Estimated by a model fitted to DFT

rutile GeO2, interstitially diffusing S in charge state -2; ML-predicted r2SCAN; energy barrier for diffusion (excluding formation): 0.71 eV